Learned estimates of DFT results for possibly hypothetical materials (not calculations).

When CaCo₂O₄ in #227 is calculated with ML-HSEsol, the ΔEf is -1.8 eV atom⁻¹.